Compound & Space group & Method & Debye temperature [K] \\
\hline
Ba6Hf4O13 & P2/m & ML-DFT-r2SCAN & 382 \\
ErCoB4 & I4/mmm & ML-DFT-r2SCAN & 722 \\
BeFe2S4 & R3m & ML-DFT-r2SCAN & 473 \\
MgZrMoO₆ & P3̄1c & ML-DFT-r2SCAN & 555 \\
In₄P₃Te & Pm3̄m & ML-DFT-r2SCAN & 288 \\
Zr3NiPtCrAl3 & P-6 & ML-DFT-r2SCAN & 401 \\
Ta2Nb2Rh & Immm & ML-DFT-r2SCAN & 318 \\
SrMn₂BiO₄ & C2 & ML-r2SCAN+U & 272 \\
ordered Cr₂Se₀.₅S₂.₅ & P1 & ML-r2SCAN+rVV10 & 441 \\
V₂As₂₄O₄₁ & P222 & ML-DFT-r2SCAN & 308 \\
SrPdSb2 & Cmcm & ML-r2SCAN+rVV10 & 194 \\
Ba₂Y(AlO₃)₂Cl & P2₁/m & ML-DFT-r2SCAN & 399 \\